Machine-learning estimates, not calculations

{"compound": "hexagonal Zr(0001) on top of hexagonal BeO(0001)B", "method": "ML-r2SCAN+rVV10", "remark": "this method failed a lab check: work of separation", "work of separation per unit area [J/m^2]": 1.64}